Surrogate-model predictions

SiC [P63mc, hexagonal], As_i diffusion, 4H, +1 charge state by ML-predicted r2SCAN => migration barrier 2.42 eV
cubic Sc2O3, complex formed by a substitutional yttrium impurity at the scandium site and a substitutional fluorine impurity at the oxygen site by ML-predicted HSE06 => binding energy (positive if they attract) (F_O(+1) + Y_Sc(0) → F_O–Y_Sc(+1)) 0.1 eV
ZrSiO4 [I41/amd], Fe on Si's site next to Mg on Zr's site by ML-predicted HSE06 => binding energy (positive if they attract) (Fe_Si(+1) + Mg_Zr(-1) → Fe_Si–Mg_Zr(0)) 1.01 eV
InGaZnO4 [P2/m, monoclinic], complex formed by a substitutional strontium impurity at the gallium site and a substitutional lanthanum impurity at the zinc site, ordered alloy structure by ML-estimated HSE06 (remark: shallow levels aren't counted) => transition level above valence band (+1/0) 0.45 eV
alpha-BeO, complex formed by a substitutional phosphorus impurity at the beryllium site and a substitutional fluorine impurity at the oxygen site by surrogate HSE06 => binding energy (positive if they attract) (Fermi level at mid-gap) -0.3 eV
α-quartz SiO2 [P3221, trigonal], complex formed by a substitutional nitrogen impurity at the oxygen site and a substitutional beryllium impurity at the silicon site by ML-predicted HSE06 => binding energy (positive if they attract) (Be_Si(0) + N_O(+1) → Be_Si–N_O(+1)) 3.59 eV
zinc-blende GaAs [F-43m], Na on Ga's site next to P on Ga's site by surrogate HSE06 => binding energy (positive if they attract) (between neutral defects) 2.73 eV
Ge [Fd-3m, cubic], C_i diffusion, diamond-cubic, +2 charge state by surrogate r2SCAN => migration barrier 0.67 eV
polar orthorhombic HfO2 [Pca21, orthorhombic], complex formed by a substitutional tin impurity at the hafnium site and a substitutional phosphorus impurity at the hafnium site by ML-HSE06 => binding energy (positive if they attract) (between neutral defects) 0.25 eV
HfZrO4 [Pc, monoclinic], complex formed by a fluorine interstitial defect and a substitutional nitrogen impurity at the oxygen site, ordered alloy structure by estimated HSE06 (remark: shallow levels aren't counted) => transition level below conduction band (+3/+2) 3.99 eV
zinc-blende ZnSe [F-43m], Si on Zn's site next to interstitial Cl by ML-predicted HSE06 => binding energy (positive if they attract) (Si_Zn(+2) + Cl_i(-1) → Si_Zn–Cl_i(+1)) 1.05 eV
B4 ZnO, complex formed by a cobalt interstitial defect and a substitutional manganese impurity at the zinc site by estimated HSE06 => binding energy (positive if they attract) (Mn_Zn(0) + Co_i(+1) → Mn_Zn–Co_i(+1)) 0.26 eV
alpha-quartz GeO2 [P3121], Ga on Ge's site next to Sr on Ge's site by ML-HSE06 (remark: shallow levels aren't counted) => transition level above valence band (-1/-2) 3.1 eV
LiTaO3 [R3c], vanadium migration by the interstitial mechanism, rhombohedral, charge 0 by ML-HSE06 => migration barrier 1.54 eV
cubic BAs [F-43m], I on As's site next to Ti on B's site by ML-estimated HSE06 (remark: shallow levels aren't counted) => transition level above valence band (+2/0) 1.32 eV
m-ZrO2, complex formed by a hydrogen interstitial defect and a substitutional silicon impurity at the zirconium site by ML-predicted HSE06 (remark: shallow levels aren't counted) => transition level above valence band (+1/-1) 3.61 eV